compound; symmetry; functional; remark; result
amorphous Sb oxynitride with 28% N; -; ML-r2SCAN; a learned potential made the glass; formation energy per atom -1.2 eV/atom
Cs2RbO; No. 12; ML-HSE06; -; predicted bandgap energy 0.0 eV
Pnma SrZrO3(001) on Fm-3m Mg2Sn(111); -; ML-r2SCAN+rVV10; this method failed a lab check; interfacial work of separation 1.1 J/m²
ZrCu4Ca8; No. 139; ML-r2SCAN; -; G 16 GPa